compound & symmetry & theory & hole mass [m_e] \\
\hline
orthorhombic Ga2MnTeO8 & Cmmm, no. 65 & ML-r2SCAN+U & 1.98 \\